formula; theory; remark; E [GPa]
amorphous yttrium niobium oxide (Nb/(Y+Nb) = 0.49); ML-r2SCAN+rVV10; a learned potential made the glass; 99
a-W-O (6 at.% O, balance W, 2.122 g/cm3); ML-r2SCAN+rVV10; a learned potential made the glass; 234
amorphous niobium indium aluminum oxide (Nb0.78In0.14Al0.08O2.28); ML-r2SCAN+rVV10; a learned potential made the glass; 73
Ni-Ta-Al metallic glass (33 at.% Ta and 6 at.% Al, balance Ni); ML-r²SCAN; "a learned potential made the glass; the modulus is about 15% above a fully relaxed glass's"; 147